# Values estimated by a neural network for real and hypothetical materials (not calculations)

Mn$_{7}$Fe (P312, No. 149)
functional: ML-r2SCAN meta-GGA
formation energy: 0.06 eV per atom